Surrogate-model predictions

m-hafnium(IV) oxide, Nb_{Hf}-Cuᵢ complex / surrogate DFT-HSE06 / association energy (> 0 is attractive) for neutral defects 1.23 eV